Mn2AlGe2Pd16 [P4/mmm] by ML-r²SCAN → bulk modulus K 173 GPa
SiCuS [P-1] by ML-vdW-DF3-opt2 → predicted band-gap energy 0.0 eV
ZnCo2O4 [Fd-3m] by ML-r²SCAN, quasi-harmonic to first order → direction-averaged linear expansion coefficient αL(300 K) computed with the r2SCAN functional 5 ppm/°C
Cu2SeO4 [Fddd] by ML-HSE → clamped-ion dielectric permittivity ε(∞) 3.9
Ta3Sn on a Ge (100) substrate by ML-r²SCAN with HSE06 band edges (remark: this method failed a lab check) → n-type SBH 0.6 eV
Y3WO7 [C2221] by ML-r²SCAN+U → mh* 3 m_e
Au, Ta at infinite dilution by ML-r²SCAN → solution enthalpy referenced to the pure solute element 0.4 eV
TaS8ClO10 [Cmcm] by ML-r²SCAN+rVV10 → electron effective mass m* 4 m_e